* Au1 Te4 Ti1 in P21/m: ML-r2SCAN figure of merit ρλ along the optimal transport axis 20.5 ×10⁻¹⁶ Ω m²